At the ML-r²SCAN+rVV10 with HSE06 band edges level, Al(001) in contact with scheelite-type PbWO4(001) shows a Schottky barrier to the conduction band of 0.94 eV. At the ML-r²SCAN+rVV10 with HSE06 band edges level, Ce(001) in contact with wolframite-type InTaO4(010) shows a Schottky barrier to the conduction band of 1.02 eV. According to ML-r²SCAN+rVV10 with HSE06 band edges, Tl(0001) in contact with antifluorite-type Li2O(111) has a Schottky barrier to the conduction band of 4.67 eV. At the ML-r²SCAN+rVV10 with HSE06 band edges level, Fe(110) on SrO(001) (rock salt structure) shows a Schottky barrier to the conduction band of 1.78 eV. At the ML-r²SCAN+rVV10 with HSE06 band edges level, Nb(110) on Ga2O3(01−12) (corundum structure) shows a Schottky barrier to the conduction band of 0.63 eV. At the ML-r²SCAN+rVV10 with HSE06 band edges level, RuAl(110) on LiTaO3(11−20) (lithium niobate structure) shows a Schottky barrier to the conduction band of 1.49 eV. At the ML-r²SCAN+rVV10 with HSE06 band edges level, V(110) on BaO-ended BaZrO3(001) (cubic perovskite structure) shows a Schottky barrier to the conduction band of 0.52 eV. According to ML-r²SCAN+rVV10 with HSE06 band edges, Nb(110) in contact with scheelite-type BaWO4(001) has a Schottky barrier to the conduction band of 1.48 eV. According to ML-r²SCAN+rVV10 with HSE06 band edges, Bi(0001) in contact with fluorite-type BaF2(111) has a Schottky barrier to the conduction band of 3.86 eV. According to ML-r²SCAN+rVV10 with HSE06 band edges, Nb(110) on La-ended La2SiO5(010) (X1 oxyorthosilicate structure) has a Schottky barrier to the conduction band of 1.73 eV. At the ML-r²SCAN+rVV10 with HSE06 band edges level, Ni(111) on CaTiO3(100) (orthorhombic perovskite structure) shows a Schottky barrier to the conduction band of 0.24 eV. According to ML-r²SCAN+rVV10 with HSE06 band edges, TiN(001) in contact with orthorhombic perovskite-type YAlO3(001) has a Schottky barrier to the conduction band of 2.72 eV. At the ML-r²SCAN+rVV10 with HSE06 band edges level, Ag(111) in contact with ZrO2-terminated cubic perovskite-type BaZrO3(001) shows a Schottky barrier to the conduction band of 1.83 eV. At the ML-r²SCAN+rVV10 with HSE06 band edges level, Ir(111) on Al2SiO5(001) (andalusite structure) shows a Schottky barrier to the conduction band of 4.20 eV. At the ML-r²SCAN+rVV10 with HSE06 band edges level, Ta(110) on BeO(10−10) (wurtzite structure) shows a Schottky barrier to the conduction band of 4.89 eV. At the ML-r²SCAN+rVV10 with HSE06 band edges level, Cd(0001) in contact with wurtzite-type GaN(11−20) shows a Schottky barrier to the conduction band of 1.11 eV. According to ML-r²SCAN+rVV10 with HSE06 band edges, W(110) in contact with rutile-type MgF2(101) has a Schottky barrier to the conduction band of 3.10 eV. According to ML-r²SCAN+rVV10 with HSE06 band edges, Cu(001) in contact with antifluorite-type Li2O(110) has a Schottky barrier to the conduction band of 3.50 eV. According to ML-r²SCAN+rVV10 with HSE06 band edges, Pb(001) in contact with scheelite-type SrMoO4(112) has a Schottky barrier to the conduction band of 0.93 eV. According to ML-r²SCAN+rVV10 with HSE06 band edges, Pb(001) in contact with lithium niobate-type LiTaO3(11−20) has a Schottky barrier to the conduction band of 0.95 eV. According to ML-r²SCAN+rVV10 with HSE06 band edges, Ag(111) in contact with rock salt-type LiCl(001) has a Schottky barrier to the conduction band of 3.91 eV. At the ML-r²SCAN+rVV10 with HSE06 band edges level, K(110) in contact with ZrO2(001) (tetragonal zirconia type) shows a Schottky barrier to the conduction band of 0.46 eV. According to ML-r²SCAN+rVV10 with HSE06 band edges, CuZn(110) on ZrO2(001) (baddeleyite structure) has a Schottky barrier to the conduction band of 1.20 eV. At the ML-r²SCAN+rVV10 with HSE06 band edges level, Ag(001) in contact with spinel-type ZnGa2O4(001) shows a Schottky barrier to the conduction band of 1.02 eV. At the ML-r²SCAN+rVV10 with HSE06 band edges level, Os(0001) in contact with Ga2O3(11−20) (corundum type) shows a Schottky barrier to the conduction band of 1.14 eV. At the ML-r²SCAN+rVV10 with HSE06 band edges level, Ca(001) in contact with lithiophosphate-type Li3PO4(110) shows a Schottky barrier to the conduction band of 2.46 eV. According to ML-r²SCAN+rVV10 with HSE06 band edges, Co(0001) on Al2SiO5(001) (andalusite structure) has a Schottky barrier to the conduction band of 3.65 eV. According to ML-r²SCAN+rVV10 with HSE06 band edges, Cr(110) on BeO(11−20) (wurtzite structure) has a Schottky barrier to the conduction band of 4.85 eV. At the ML-r²SCAN+rVV10 with HSE06 band edges level, W(110) on Ga2O3(010) (β-gallia structure) shows a Schottky barrier to the conduction band of 0.57 eV. At the ML-r²SCAN+rVV10 with HSE06 band edges level, Tl(0001) in contact with orthorhombic perovskite-type CaZrO3(001) shows a Schottky barrier to the conduction band of 1.81 eV. At the ML-r²SCAN+rVV10 with HSE06 band edges level, Au(111) in contact with Ti-terminated orthorhombic perovskite-type CaTiO3(010) shows a Schottky barrier to the conduction band of 1.00 eV. At the ML-r²SCAN+rVV10 with HSE06 band edges level, Pt3Sn(111) in contact with HfO2(−111) (baddeleyite type) shows a Schottky barrier to the conduction band of 2.50 eV.